Machine-learning estimates, not calculations

According to ML-r²SCAN+rVV10, the hexagonal molybdenum diselenide (0001)/hexagonal MgMoN2(0001) interface has an interface separation energy of 1.1 J/m2.
According to ML-r²SCAN+rVV10, the cubic PrCd(110)/tetragonal Hf2Ge(112) interface has an interface separation energy of 2.5 J/m2.
At the ML-r²SCAN+rVV10 level, I4/mcm Ta2Ni(101) on Pnma TiB(101) shows an interface separation energy of 5.4 J/m2.
At the ML-r²SCAN+rVV10 level, P42/mnm TiO2(100) on R-3m RbNdSe2(10-14) shows an interface separation energy of 0.7 J/m2.
According to ML-r²SCAN+rVV10, P6/mmm BaAg5(10-10) on Fm-3m BaS(100) (remark: this method failed a lab check: work of separation) has an interface separation energy of 0.7 J/m2.
According to ML-r²SCAN+rVV10, the hexagonal tantalum diboride (10-11)/cubic sodium bromide (110) interface (remark: this method failed a lab check: work of separation) has an interface separation energy of 0.6 J/m2.
At the ML-r²SCAN+rVV10 level, the cubic lanthanum dihydride (111)/monoclinic copper germanium selenide (010) interface (remark: this method failed a lab check: work of separation) shows an interface separation energy of 1.8 J/m2.
According to ML-r²SCAN+rVV10, the tetragonal cadmium germanium arsenide (100)/hexagonal aluminum nitride (0001)B interface has an interface separation energy of 1.8 J/m2.